Estimates, from a fitted model

compound | ML-estimated polycrystalline shear modulus [gigapascals]
TaNbFe2O8, 79
Sr₂AlC, 22.4
Ba₀.₉₂Ni₄Sn₉.₈₉Sb₂.₁₁, 40.2
Ba₆HoB₄Sb₃O₂₁, 47.4
Sc0.99Ti0.01, 29.8
Im3̄ Ba₀.₄₂Ni₄Sb₄.₂₈Sn₇.₇₂, 41.3
Hf₃GeC₂, 125
Zr0.9Sm0.1Ge0.964, 77
Fe₂.₉₂Co₀.₀₈C, 75
CNO₂, 4.07
Mn₂Pd, 57
Fe₃In₂Ge₃O₁₂, 63
Cd₀.₀₃In₀.₉₇Te₀.₀₄As₀.₉₆, 26.9
CdF₁.₉H₀.₁, 28.9
F4̄3m ZnZrNi₂Te₂, 33.4
BP2, 94